Learned estimates of DFT results for possibly hypothetical materials (not calculations):

| Crystal | Symmetry | Case | Theory | Remark | Result |
|---|---|---|---|---|---|
| Sn3SbAu2 | No. 107 | - | ML-r2SCAN+rVV10 | - | estimated band-gap energy 0.00 eV |
| GaAs/GaAsP (P content 68.75%) heterojunction, pseudomorphic on In0.0625Al0.9375P(001) | - | - | ML-HSE06 + spin-orbit coupling | this method failed a lab check | conduction-band edge of GaAs0.3125P0.6875 above that of GaAs 0.13 eV |
| LiTl(110) deposited on Ba2ZnAs2(110), coincidence cell 2 | - | - | ML-r2SCAN+rVV10 with HSE06 band edges | this method failed a lab check | φBn 0.46 eV |
| P63/mmc CrSb(10-10) on P-31m SrSb2O6(10-11) | - | - | ML-r2SCAN+rVV10 with HSE06 band edges | this method failed a lab check | φBn 0.81 eV |
| ScSe(100) deposited on NaMgAs(001) | - | - | ML-r2SCAN+rVV10 with HSE06 band edges | this method failed a lab check | φBn 0.43 eV |
| Sc2TiSe4 | No. 194 | (10-11) surface plane | an ML model of the study of adsorption in HSE06 (starting from r2SCAN+rVV10's structures) | - | HSE06 ΔE_ads(S) -1.49 eV |
| CuPdIn3 | No. 11 | - | ML-r²SCAN | - | ΔEf -0.25 eV/atom |
| monolayer SnS2 on Mo(110) | - | - | ML-r2SCAN+rVV10 | - | work of separation without relaxation 7.72 J/m2 |